# A fitted model's guesses for materials that may not exist (not calculations)

Task: estimate the ML-r²SCAN result for BaRh₂Ge₂ in I4/mmm.
Answer: lowest bulk plasmon energy 12.0 eV

Q: What does ML-r²SCAN give for YbTa₂ in P6₃/mmc?
A: The cohesive energy is 5.85 eV atom⁻¹.

Q: What does ML-r²SCAN give for Sr4Y2Si2Pt6O23 in P4/mnc?
A: The phonon contribution to the Helmholtz free energy (T = 1000 K) is -213 meV atom⁻¹.

Q: What does ML-r²SCAN give for Ni2PdSe4 in P2/m?
A: The energy of the lowest non-ferromagnetic order relative to the ferromagnetic state is -5 meV per magnetic atom.

Task: estimate the ML-r²SCAN result for BiNi₂Te₃ in C2/m.
Answer: C66 17.3 GPa

Q: What does ML-r²SCAN+U give for CrIrF₆ in R3̄?
A: The energy distance to the next-lowest conduction band with the same spin orientation is 0.12 eV.

Task: estimate the ML-r²SCAN+U result for NaCo(HAsO3)2 in I-42d.
Answer: lower limit of lattice thermal conductivity 0.92 W m⁻¹ K⁻¹

Task: estimate the ML-r²SCAN with spin–orbit coupling result for Ba₅Mn₂Zn₂P₂RuO₁₀ in Pc.
Answer: spin-splitting coefficient αVB 0.0671 eV Å

Task: estimate the ML-r²SCAN result for Ti₃TaIn₂ in Cmmm.
Answer: V/N 18.5 Å^3/atom

Task: estimate the ML-r²SCAN+U result for AgPbCrF₆ in P3̄1c.
Answer: bulk/shear modulus ratio 3.87

Task: estimate the ML-r²SCAN result for BCa₂SnO₆ in R3.
Answer: cohesion energy calculated with SO coupling 5.56 eV atom⁻¹

Task: estimate the ML-r²SCAN result for CaGa2Fe2O7 in R32.
Answer: phonon contribution to the Helmholtz free energy (T = 600 K) -51 meV atom⁻¹

Task: estimate the ML-r²SCAN result for Ca₂Rh₄PtSb₃ in P4̄m2.
Answer: luminous transmittance T_lum for a 10 nm thin film 32.5 %

Task: estimate the ML-r²SCAN+rVV10 result for MgSn₄Se₅ in R3̄m.
Answer: phonon contribution to the Helmholtz free energy (T = 1000 K) -519 meV atom⁻¹

Q: What does ML-r²SCAN shifted to the HSE06 gap give for FrLi3AgBiO8 in P1?
A: The direct absorption onset at α = 10 μm⁻¹ is 2.99 eV.

Q: What does ML-r²SCAN with HSE06 band edges give for BP(110) contacted by Sc₂Pt (remark: this method failed a lab check)?
A: The p-type Schottky barrier is 0.75 eV.